Learned estimates of DFT results for possibly hypothetical materials

Calculations on bilayer Na2Ti(SH)6 with ML-r2SCAN+rVV10 (remark: this method failed a lab check) yield a W_sep of 0.28 J/m^2. Calculations on Pnma SrH2(001) on I-42d SnO2(100) with ML-r2SCAN+rVV10 with HSE06 band edges yield a valence-band edge of SrH2 above that of SnO2 of 2.0 eV. Calculations on GeHfPd in F-43m, cubic with ML-HSE06 yield a high-frequency dielectric constant ε∞ of 16. Calculations on H15HfO2Sb15 in P-1, triclinic with ML-HSE06 yield an estimated band-gap energy of 1.2 eV. Calculations on GeIn2Ti in Pmmn, orthorhombic with ML-r²SCAN yield an incompressibility of 74 GPa. With ML-r²SCAN, we obtain for K14Nb13O73 glass (at.%) (remark: a learned potential made the glass; the modulus is about 15% above a fully relaxed glass's) an E-modulus of 31 GPa. Calculations on Mg7NiO28P8 in C2/c, monoclinic with an ML model of a calculation of effective masses (r2SCAN on HSE06's structure, without spin-orbit coupling) yield a mean hole effective mass mh* of 14 mₑ. Calculations on Sr2PaScBi4 in P2/m with ML-r2SCAN+rVV10 yield a formation energy from the elements of -0.8 eV atom⁻¹. Calculations on GaMn2Zr3 in R-3c, rhombohedral with ML-r²SCAN yield a G of 54 GPa. Calculations on Si0.6Zr0.26Al0.14O1.131N0.532 glass with ML-r2SCAN with HSE06's shift (remark: a learned potential made the glass; this method failed a lab check) yield an estimated Tauc-plot optical bandgap of 4.0 eV. With ML-r2SCAN+rVV10 with HSE06 band edges, we obtain for a film of AlAs(100) (F-43m) on FeSe2(101) (Pnnm) a valence-band edge of AlAs above that of FeSe2 of -0.2 eV. With ML-r²SCAN, we obtain for amorphous Al72Sr16Hf12 oxide (remark: a learned potential made the glass) a low-frequency dielectric constant of 10. With ML-r2SCAN+rVV10, we obtain for Cs2NaBi3Te6 in P-3m1 a G of 18 GPa. With ML-r2SCAN, from the Fermi surface, we obtain for Al5BaCaPd5 in P3, trigonal an average plasma frequency of 3.8 eV. Calculations on the GaSb/CdSe heterojunction (substrate: InP(110)) with ML-HSE06 + SOC (remark: this method failed a lab check) yield a valence-band edge of GaSb above that of CdSe of 1.6 eV. With ML-r²SCAN, we obtain for Ag4Mg3Na2 in Cmce, orthorhombic an estimated band-gap energy of 0.0 eV.